Approximate values from a learned model for materials that may not exist:

When the iridium silicide IrSi64 [R-3] is calculated with ML-r2SCAN, the plasma energy ħω_p is 1.35 eV.
When yttrium dihydride [Fm-3m] is calculated with ML-r2SCAN, the unscreened plasma frequency ω_p from the r²SCAN functional is 4.67 eV.
When Y3Mn7Sc2 intermetallic [R-3m] is calculated with ML-r2SCAN, the plasma energy ħω_p is 1.65 eV.
We ran ML-r2SCAN on the titanium niobium tin germanide Ti4NbSnGe2 [P-6m2] and found that its plasma energy ħω_p is 2.87 eV.
When the lutetium cobalt silicide Lu2Co3Si [Pm] is calculated with ML-r2SCAN, from the Fermi surface, the directionally averaged Drude plasma energy is 2.14 eV.
We ran ML-r2SCAN on CaNi2Rh intermetallic [P4/mmm] and found that its plasma energy ħω_p is 4.52 eV.
We ran ML-r2SCAN on Mg2Cu3Ga intermetallic [R-3m] and found that its plasma energy ħω_p is 6.25 eV.
When As1 Cd2 Mg3 [I4/mmm] is calculated with ML-r2SCAN+rVV10, the plasma energy ħω_p is 5.60 eV.
When the potassium molybdenum oxide KMo4O8 [Cmm2] is calculated with ML-r2SCAN+U, the plasma energy ħω_p is 1.05 eV.
When SrCaNiRh intermetallic [Amm2] is calculated with ML-r2SCAN, the plasma energy ħω_p is 2.73 eV.
When Ba3MgZn2O9 [P63/mmc] is calculated with ML-r2SCAN, the plasma energy ħω_p is 1.94 eV.
When Ir2NiGa intermetallic [Cmcm] is calculated with ML-r2SCAN, the plasma energy ħω_p is 4.14 eV.